| Compound | Space group | Case | Functional | Result |
|---|---|---|---|---|
| KC3H3O4N2·H2O | Pnnm | temperature: 300 | ML-r²SCAN | mean κ$_{lat}$ at room temperature with no phonon–isotope scattering (r2SCAN phonon BTE) 1.17 W/m-K |
| LiBaAgGeS$_{4}$ | I$\bar{4}$, #82 | temperature: 300 | ML-r²SCAN | mean κ$_{lat}$ at room temperature with no phonon–isotope scattering (r2SCAN phonon BTE) 1.32 W/m-K |
| LiLa$_{4}$AuO$_{8}$ | Cmmm, #65 | evaluated at temperature T = 300 K | ML-r²SCAN | k$_{L}$ (no isotope scattering) 4.7 W/m-K |
| TaMnCoAl | F$\bar{4}$3m, #216 | evaluated at temperature T = 300 K | ML-r²SCAN | k$_{L}$ (no isotope scattering) 38 W/m-K |
| KInP2S7 | C2 | - | ML-r²SCAN+rVV10 | mean κ$_{lat}$ at room temperature with no phonon–isotope scattering (r2SCAN phonon BTE) 0.57 W/m-K |
| BaZr(PO$_{4}$)$_{2}$ | C2/c, #15 | evaluated at temperature T = 300 K | ML-r²SCAN | k$_{L}$ (no isotope scattering) 1.57 W/m-K |
| Nb$_{7}$SbSi$_{8}$O$_{32}$ | I$\bar{4}$2m, #121 | evaluated at temperature T = 300 K | ML-r²SCAN | k$_{L}$ (no isotope scattering) 6.5 W/m-K |
| CoCr$_{2}$O$_{4}$ | Ima2, #46 | evaluated at temperature T = 300 K | ML-r²SCAN+U | k$_{L}$ (no isotope scattering) 31.9 W/m-K |
| CaHo$_{2}$B$_{10}$O$_{19}$ | C2, #5 | evaluated at temperature T = 300 K | ML-r²SCAN | k$_{L}$ (no isotope scattering) 3.8 W/m-K |
| Ca$_{2}$GeO$_{4}$ | Fddd, #70 | evaluated at temperature T = 300 K | ML-r²SCAN | k$_{L}$ (no isotope scattering) 7.1 W/m-K |
| ScTaO4 | P2/c | at 300 K | ML-r²SCAN | k$_{L}$ (no isotope scattering) 9.6 W/m-K |
| Na$_{2}$LiAs | P6$_{3}$/mmc, #194 | temperature: 300 | ML-r²SCAN+rVV10 | mean κ$_{lat}$ at room temperature with no phonon–isotope scattering (r2SCAN phonon BTE) 2.45 W/m-K |
| MgCd$_{2}$Te$_{3}$ | Cmc2$_{1}$, #36 | evaluated at temperature T = 300 K | ML-r²SCAN | k$_{L}$ (no isotope scattering) 3.7 W/m-K |
| Ag$_{2}$AlBO$_{4}$ | P4$_{2}$/nnm, #134 | evaluated at temperature T = 300 K | ML-r²SCAN | k$_{L}$ (no isotope scattering) 7.9 W/m-K |
| KSnGaO$_{4}$ | P2$_{1}$/c, #14 | evaluated at temperature T = 300 K | ML-r²SCAN | k$_{L}$ (no isotope scattering) 3.7 W/m-K |
| Sr$_{3}$Ta$_{2}$Si$_{2}$N$_{8}$ | Pca2$_{1}$, #29 | temperature: 300 | ML-r²SCAN | mean κ$_{lat}$ at room temperature with no phonon–isotope scattering (r2SCAN phonon BTE) 1.19 W/m-K |